Surrogate-model predictions

surrogate r2SCAN+rVV10 predicts that Pm-3m LuMg(111) on R32 Ni3S2(21-31) has a W_sep of 3.41 J/m^2.
surrogate r2SCAN+rVV10 predicts that a Mg(10-11)/tetragonal GeO2(100) junction (remark: this method failed a lab check: work of separation) has a W_sep of 1.92 J/m^2.
surrogate r2SCAN+rVV10 gives a TiN(100)/AgCoO2(0001) junction (remark: this method failed a lab check: work of separation) a W_sep of 1.22 J/m^2.
surrogate r2SCAN+rVV10 gives a Ti5Te4(100)/TaTe2(20-1) junction a W_sep of 0.38 J/m^2.
surrogate r2SCAN+rVV10 predicts that the Fe(110)/TiO2(101) (anatase structure) interface (remark: this method failed a lab check: a work of adhesion's change between two substrates) has a W_sep of 1.5 J/m^2.
surrogate r2SCAN+rVV10 gives Pm-3m PrHg(110) on Pm-3m NdCd(110) a W_sep of 2.13 J/m^2.
surrogate r2SCAN+rVV10 gives Fm-3m ScS(100) on F-43m BN(100) (remark: this method failed a lab check: work of separation) a W_sep of 2.54 J/m^2.
surrogate r2SCAN+rVV10 gives a LiBr(110)/CuCl(110) junction a W_sep of 0.46 J/m^2.
surrogate r2SCAN+rVV10 predicts that a MgPd(111)/Zr5Si3(0001) junction has a W_sep of 3.75 J/m^2.
surrogate r2SCAN+rVV10 predicts that Cmcm ZrSi2(001) on Fd-3m YRh2(110) has a W_sep of 3.96 J/m^2.
surrogate r2SCAN+rVV10 gives a Hf(10-11)/BiCuS2(001) junction (remark: this method failed a lab check: work of separation) a W_sep of 3.29 J/m^2.
surrogate r2SCAN+rVV10 predicts that F-43m GaAs(110) on Cmcm BaPdS2(010) has a W_sep of 0.47 J/m^2.
surrogate r2SCAN+rVV10 predicts that the W(110)/Nb2C(01−11) (anti-CdI2 structure) interface (remark: this method has passed no lab check, and failed one on pairs that react) has a W_sep of 4.79 J/m^2.
surrogate r2SCAN+rVV10 gives the Ag(111)/LaAlO3(10−10) (rhombohedral perovskite structure) interface (remark: this method failed a lab check: a work of adhesion's change between two substrates) a W_sep of 0.72 J/m^2.
surrogate r2SCAN+rVV10 predicts that P63/mmc Cd(10-11) on Cmc21 Sr2Nb2O7(010) (remark: this method failed a lab check: work of separation) has a W_sep of 0.46 J/m^2.
surrogate r2SCAN+rVV10 predicts that an YMg(110)/Ru(10-11) junction has a W_sep of 3.91 J/m^2.
surrogate r2SCAN+rVV10 gives a rhombohedral Al2O3(0001)/CuAlS2(101) junction a W_sep of 0.64 J/m^2.
surrogate r2SCAN+rVV10 predicts that a Sn2S3(101)/LaGaO3(100) junction has a W_sep of 0.32 J/m^2.
surrogate r2SCAN+rVV10 gives a Pd3Sn(111)/Ti3AlC2(0001) junction a W_sep of 4.22 J/m^2.
surrogate r2SCAN+rVV10 gives a Zr5Al3C(10-11)/RbLuSe2(10-14) junction (remark: this method failed a lab check: work of separation) a W_sep of 1.2 J/m^2.
surrogate r2SCAN+rVV10 predicts that Fm-3m PtSn2(111) on I4/mmm Bi2O2Te(101) (remark: this method failed a lab check: work of separation) has a W_sep of 0.51 J/m^2.
surrogate r2SCAN+rVV10 predicts that a Ho(0001)/KTbS2(10-14) junction (remark: this method failed a lab check: work of separation) has a W_sep of 1.63 J/m^2.
surrogate r2SCAN+rVV10 gives an YPt2(111)/LaMg2(111) junction a W_sep of 3.26 J/m^2.
surrogate r2SCAN+rVV10 predicts that a Co2MnSi(111)/Rb2PtS2(011) junction (remark: this method failed a lab check: work of separation) has a W_sep of 1.1 J/m^2.